In place of calculations or measurements, all entries below give a machine-learned model's estimate of what the named method would yield. Some random noise has been added.

Based on ML-HSE06, the pair stabilization energy (energy saved by combining two neutral defects into a neutral complex) for a pair of adjacent defects in SiGe (F-43m) comprising substitutional Co on the Ge site and one H atom in place of a host Ge atom is estimated at 1.0 eV.
When the nearest-neighbour pair of one F atom in an interstitial position and Co on a host lattice site in Ge (remark: all defects neutral) is treated with ML-HSE06, the defect-pair binding energy is 1.44 eV.
Applied to the H_i defect bound to a dopant-vacancy complex of composition Se3V in Si (Fd-3m) (remark: all defects neutral), ML-HSE06 gives the interstitial trapping energy as about 2.88 eV.
According to ML-HSE06, the interstitial trapping energy (energy before capture minus energy after, neutral charge states throughout) for one Zr atom in an interstitial position held at the vacancy-dopant cluster Zn3V in Si (Fd-3m) equals 2.2 eV.
Using ML-HSE06, we find that the total complex binding energy (summed formation energies of the neutral constituents minus that of the neutral cluster) for the GaBeV cluster in Si (Fd-3m) is 2.8 eV.
The ML-HSE06 association energy (energy released on pairing, with all species neutral) for Mo at an interstitial site and interstitial N side by side in Si (Fd-3m) is about 1.7 eV.
According to ML-HSE06, the complex binding energy (sum of the two neutral formation energies minus that of the neutral pair) for the 1NN complex of the P-on-Ge substitution with Br substituting for Ge in SiGe, ordered as zinc blende (the real alloy is random) equals 0.9 eV.
With ML-HSE06, the total binding energy (neutral cluster relative to all its separate neutral parts, positive if bound) for a vacant site bordered by one Ga and three Al in substitutional positions in Si is 4.6 eV.
ML-HSE06 | the Ca-on-Si substitution next to an extra Ru atom between lattice sites in silicon | binding energy (drop in energy from two distant neutral defects to one neutral pair) | about 2.7 eV
System: Si (Fd-3m) containing the H_i defect attached to a vacancy with three C on neighbouring lattice sites (remark: all defects neutral); functional: ML-HSE06; interstitial trapping energy: 3.4 eV.
ML-HSE06 puts the pair binding energy for a pair of adjacent defects in SiGe, ordered as zinc blende (the real alloy is random) comprising Mn substituting for Ge and substitutional O on the Ge site (remark: all defects neutral) at 1.68 eV.
For the defect binding energy (pair and separate parts all uncharged, positive means bound) of an extra Au atom between lattice sites immediately neighbouring a single S atom replacing Ge in SiGe, ordered as zinc blende (the real alloy is random), ML-HSE06 yields 1.9 eV.
For the vacancy-centred Ga2V cluster in Si after capturing an interstitial C atom, the incremental binding energy (separate cluster and interstitial minus the combined complex, all neutral) expected from ML-HSE06 is 5.60 eV.
